These calculated values have been blurred a little, so none is exact

According to approximate HSE06, the Ca_Al-Mg_Al pair in α-Al2O3 (R-3c) (remark: the host may rearrange around Ca_Al–Mg_Al(+1)) has a stabilization energy of the pair in Ca_Al(+1) + Mg_Al(0) → Ca_Al–Mg_Al(+1) of 0.65 eV. According to approximate HSE06, N at a site normally held by O paired with N on the O sublattice at nearest-neighbour distance in α-quartz SiO2 (remark: the host may rearrange around N_O–N_O(0); N_O–N_O(0) may not be converged) has a ε(+1/0) above the valence band maximum of 2.69 eV. At the approximate HSE06 level, substitutional C on the S site and Re substituting for Mo on neighbouring sites in bulk 2H-MoS2 shows a thermodynamic 0/-1 level above the valence band of 1.34 eV. At the approximate HSE06 level, the nearest-neighbour configuration of the Fe-on-Ga substitution and substitutional Zr on the Ga site in β-Ga2O3 (C2/m) shows a binding energy at E_F = mid-gap of -0.15 eV. At the approximate r2SCAN level, interstitial C, q = -2 in ZrSiO4 (zircon-type) shows a migration barrier (along [1 0 0]) of 1.53 eV. At the approximate HSE06 level, the Nb_Hf substitutional defect paired with Sr at a site normally held by Hf at nearest-neighbour distance in monoclinic HfO2 (P21/c) (remark: the host may rearrange around Nb_Hf–Sr_Hf(+2); a lower state of Nb_Hf–Sr_Hf(+2) may be missing; the host may rearrange around Sr_Hf(+1)) shows an energy lowering upon pairing, Nb_Hf(+1) + Sr_Hf(+1) → Nb_Hf–Sr_Hf(+2) of 0.08 eV. At the approximate HSE06 level, B on Al's site next to Hf on Al's site in wurtzite AlN shows a binding energy (positive if they attract) (B_Al(0) + Hf_Al(0) → B_Al–Hf_Al(0)) of 0.74 eV. According to approximate HSE06, P substituting for C with an interstitial H atom as its nearest neighbour in diamond (C) has a binding energy of the 0 complex of 2.37 eV.